# Machine-learning estimates for real and hypothetical materials (not simulated directly)

Within ML-r²SCAN, Rb2SiO2(NH2)2 (space group P2_1/c) is found to have a conduction-band effective mass of 0.44 m0.
Within ML-HSE06, CsCu2VTe4 (space group Ama2) is found to have a predicted energy gap of 1.21 eV.
Sc7Bi2S11 (space group P-1) was studied in ML-r2SCAN+rVV10, where its G equals 30.9 GPa.
Within ML-r2SCAN+rVV10, the SrRuO3(010) (Pnma)/BaSnO3(100) (Pm-3m) interface (remark: this method failed a lab check) is found to have a work of separation W_sep of 3.13 J/m2.
Within ML-HSE06, K2SrBr4 (space group Pbam) is found to have a predicted energy gap of 5.48 eV.
Within ML-r²SCAN, Y7CaC7 (space group I4/mcm) is found to have a G of 53 GPa.
Zr2RhPt7 (space group Cmmm) was studied in ML-r²SCAN, where its enthalpy of formation equals -0.86 eV atom⁻¹.
Within ML-r2SCAN+rVV10 with HSE06 band edges, a Se antisite on the In site (Se_In) in BiInSe3 (space group P2_1/m) (remark: further charges may be stable) is found to have a (1+/0) defect level above the top of the valence band of 0.66 eV.
Within ML-HSE06, Na3Ba3Sb2As (space group Pmm2) is found to have a predicted energy gap of 1.35 eV.
The Be vacancy (V_Be) in BeAs2 (space group C2/c) (in the growth limit that most favours this defect) was studied in ML-r2SCAN+rVV10 with HSE06 band edges (remark: further charges may be stable), where its E_form (E_F at midgap) equals 1.70 eV.
LiRaSb (space group P6_3/mmc) was studied in ML-r2SCAN and r2SCAN+rVV10, where its static ε_r equals 18.0.
Cr(110) on a LiCl(001) substrate was studied in ML-r2SCAN+rVV10 with HSE06 band edges, where its n-SBH equals 2.98 eV.
Within ML-r2SCAN with HSE06 band edges, the interface between WP2 and Si(001) (remark: this method failed a lab check) is found to have an n-SBH of 0.49 eV.
SrCaMnNbO6 (space group I-4m2) was studied in ML-r2SCAN+U, where its enthalpy of formation equals -2.98 eV atom⁻¹.
Within ML-r2SCAN+rVV10, MnPZr3 (space group P3_121) (remark: without LO-TO splitting) is found to have a highest optical phonon frequency at Γ of 320 cm-1.
the (110) ZrTaNb6 surface (space group Amm2) was studied in ML-r²SCAN, where its surface formation energy equals 2.22 J/m2.